Cs6H4S (112) (space group Cmcm), from the bulk band edges | ML-r²SCAN+rVV10 | IP 2.75 eV
CaGeO3 (space group I41/a), (001) surface, from the bulk band edges | ML-DFT-HSE06 | IP 7.61 eV
TiS2 (100) (space group P2_1/m), from the bulk band edges | ML-DFT-HSE06 | IP 6.36 eV
ordered Mg0.625Zn0.375O (112) (space group P4/mmm), from the bulk band edges | ML-DFT-HSE06 | IP 5.71 eV
Y2SeS2 (space group Immm), (011) surface, from the bulk band edges | ML-DFT-r2SCAN | IP 6.18 eV
Na3SbO3 (100) (space group I-43m), from the bulk band edges | ML-DFT-HSE06 | IP 4.97 eV
RaGd2O4 (010) (space group Pnma), from the bulk band edges | ML-DFT-HSE06 | IP 4.72 eV
TiPuF6 (10-14) (space group R-3), from the bulk band edges | ML-r²SCAN+U | IP 4.74 eV
BaTaNi3RhO8 (space group I-4), (110) surface, from the bulk band edges | ML-DFT-HSE06 | IP 5.24 eV
Tl2Ta8O21 (100) (space group C2/m), from the bulk band edges | ML-DFT-r2SCAN | IP 6.56 eV
PbPuV2O8 (110) (space group Aea2), from the bulk band edges | ML-r²SCAN+U | IP 7.03 eV
YCrS3 (space group Pnma), (001) surface, from the bulk band edges | ML-DFT-HSE06 | IP 5.82 eV